Approximate values from a learned model for materials that may not exist (not first-principles results).

When Zr₁₄Al₅₆BRu₇Pt₂ (space group R3m) is calculated with ML-DFT (r2SCAN), the ε2 at 0.75 eV excluding the intraband (Drude) term is 42.4.
When LaRhGa (space group P4/nmm) is calculated with ML-r2SCAN+rVV10, the ε2 at 0.75 eV excluding the intraband (Drude) term is 30.1.
When GeNi₆ (space group R3̄m) is calculated with ML-DFT (r2SCAN), the ε2 at 0.75 eV excluding the intraband (Drude) term is 63.
We ran ML-DFT (r2SCAN) on Y₂Co₂Ru (space group C2/c) and found that its ε2 at 0.75 eV excluding the intraband (Drude) term is 42.3.
We ran ML-DFT (r2SCAN) on Y₆Al₃CoRh₂ (space group I4/mmm) and found that its ε2 at 0.75 eV excluding the intraband (Drude) term is 38.7.
When HfTiCuNi2Ir2 (space group I4/m) is calculated with ML-DFT (r2SCAN), the ε2 at 0.75 eV excluding the intraband (Drude) term is 42.3.
We ran ML-DFT (r2SCAN) on MgPt3Sb (space group P4mm) and found that its ε2 at 0.75 eV excluding the intraband (Drude) term is 30.9.
We ran ML-DFT (r2SCAN) on Mo3Cu5 (space group Cmmm) and found that its ε2 at 0.75 eV excluding the intraband (Drude) term is 58.
When SrNbGa₂ (space group R3̄m) is calculated with ML-DFT (r2SCAN), the ε2 at 0.75 eV excluding the intraband (Drude) term is 24.5.
When Sr₂Pd₄AlSn₃ (space group P4̄m2) is calculated with ML-DFT (r2SCAN), the ε2 at 0.75 eV excluding the intraband (Drude) term is 46.4.
We ran ML-DFT (r2SCAN) on Mg3Ag2Ga (space group P4/mmm) and found that its ε2 at 0.75 eV excluding the intraband (Drude) term is 57.
We ran ML-DFT (r2SCAN) on BePdCu (space group P6̄m2) and found that its ε2 at 0.75 eV excluding the intraband (Drude) term is 21.4.
When In4Ga5Cu5Au2 (space group P42/mmc) is calculated with ML-DFT (r2SCAN), the ε2 at 0.75 eV excluding the intraband (Drude) term is 67.
When Ca₆Pd₂Ag (space group P3̄1m) is calculated with ML-DFT (r2SCAN), the ε2 at 0.75 eV excluding the intraband (Drude) term is 44.3.
When Hf₂MnZnC (space group P4/mmm) is calculated with ML-DFT (r2SCAN), the ε2 at 0.75 eV excluding the intraband (Drude) term is 23.0.
We ran ML-DFT (r2SCAN) on Ba₂ScZn₃ (space group P4₁32) and found that its ε2 at 0.75 eV excluding the intraband (Drude) term is 47.5.